Surrogate-model predictions

* film of orthorhombic SnWO4(010) on hexagonal AlN(11-20): ML-r2SCAN+rVV10 work of separation 1.05 J/m²
* film of orthorhombic YAlO3(001) on orthorhombic GeS(001): ML-r2SCAN+rVV10 work of separation 0.55 J/m²
* film of cubic FeSi(110) on cubic SiGe(110): ML-r2SCAN+rVV10 work of separation 2.95 J/m²
* Ru(0001)/NiGe(210) interface: ML-r2SCAN+rVV10 (remark: this method has passed no lab check, and failed one on pairs that react) work of separation 3.43 J/m²
* film of cubic Y2C3(110) on cubic ThRh3(110): ML-r2SCAN+rVV10 work of separation 3.65 J/m²
* film of monoclinic Hf2Te(100) on rhombohedral Bi2Se3(0001): ML-r2SCAN+rVV10 (remark: this method failed a lab check: work of separation) work of separation 1.21 J/m²
* film of hexagonal Ti(10-11) on cubic MgPd(111): ML-r2SCAN+rVV10 work of separation 3.58 J/m²
* film of cubic SrMg(110) on orthorhombic K2PtS2(011): ML-r2SCAN+rVV10 (remark: this method failed a lab check: work of separation) work of separation 0.77 J/m²
* CuPd(110)/Ta-terminated Ta2AlC(0001) interface: ML-r2SCAN+rVV10 (remark: this method has passed no lab check, and failed one on pairs that react) work of separation 4.82 J/m²
* P63/mmc Ru(10-10) on R3m Ga3PO7(11-20): ML-r2SCAN+rVV10 (remark: this method failed a lab check: work of separation) work of separation 2.4 J/m²
* Pm-3m SrMg(111) on I41/amd HfSiO4(100): ML-r2SCAN+rVV10 (remark: this method failed a lab check: work of separation) work of separation 1.04 J/m²
* P63/mmc LiO(11-20) on R-3m CaCN2(01-12): ML-r2SCAN+rVV10 work of separation 1.34 J/m²
* P63/mmc Ti3AlC2(0001) on Fd-3m HfW2(111): ML-r2SCAN+rVV10 work of separation 5.63 J/m²
* Im-3m V(111) on P42/mnm TiO2(101): ML-r2SCAN+rVV10 (remark: this method failed a lab check: work of separation) work of separation 3.63 J/m²
* film of cubic SrZrO3(100) on cubic KMgH3(100): ML-r2SCAN+rVV10 work of separation 0.86 J/m²
* film of orthorhombic Hf3AlN(010) on hexagonal ZrB2(10-11): ML-r2SCAN+rVV10 work of separation 4.57 J/m²
* film of cubic K2SnCl6(110) on tetragonal SnO2(110): ML-r2SCAN+rVV10 work of separation 0.54 J/m²
* I4/mmm In(101) on Im-3m W(100): ML-r2SCAN+rVV10 work of separation 3.56 J/m²
* film of cubic PdCu3(111) on hexagonal Ti2AlC(0001): ML-r2SCAN+rVV10 work of separation 4.38 J/m²
* film of tetragonal NiF2(100) on HfO2(001) (Pbca): ML-r2SCAN+rVV10 work of separation 1.74 J/m²
* Li(110)/TiAl-terminated Ti3AlN(111) interface: ML-r2SCAN+rVV10 (remark: this method has passed no lab check, and failed one on pairs that react) work of separation 1.85 J/m²
* film of cubic Li(110) on cubic Nb3Ge(100): ML-r2SCAN+rVV10 work of separation 2.07 J/m²
* film of cubic PdAs2(100) on orthorhombic HfGe2(010): ML-r2SCAN+rVV10 work of separation 2.24 J/m²
* film of tetragonal Gd2BiO2(001) on hexagonal Zr5Ge3(10-10): ML-r2SCAN+rVV10 work of separation 2.7 J/m²
* film of rhombohedral NdAlO3(01-12) on monoclinic TaON(100): ML-r2SCAN+rVV10 work of separation 2.26 J/m²
* Fd-3m ScNi2(100) on Pm-3m YAg(100): ML-r2SCAN+rVV10 work of separation 3.1 J/m²
* P-3m1 Mg3Sb2(10-11) on P-421m BaS3(100): ML-r2SCAN+rVV10 work of separation 0.6 J/m²
* film of cubic TaIr3(110) on monoclinic NbAs2(001): ML-r2SCAN+rVV10 work of separation 4.22 J/m²
* film of hexagonal PdTe(10-10) on tetragonal Pr2O2Te(103): ML-r2SCAN+rVV10 (remark: this method failed a lab check: work of separation) work of separation 0.62 J/m²
* film of rhombohedral Ti5Al2C3(0001) on orthorhombic RuAs2(010): ML-r2SCAN+rVV10 (remark: this method failed a lab check: work of separation) work of separation 4.41 J/m²
* film of cubic Co2MnSi(111) on hexagonal Hf(10-10): ML-r2SCAN+rVV10 work of separation 4.57 J/m²
* film of orthorhombic Ni2Si(100) on trigonal SiTe2(10-10): ML-r2SCAN+rVV10 work of separation 2.68 J/m²